Tm3B7O14 (space group Cc) | ML-r2SCAN+U and HSE06 | lattice contribution to the static dielectric constant 6.6
LaNb3W3MoS14 (space group Pmc21) | ML-r2SCAN and r2SCAN+rVV10 | lattice contribution to the static dielectric constant 1.08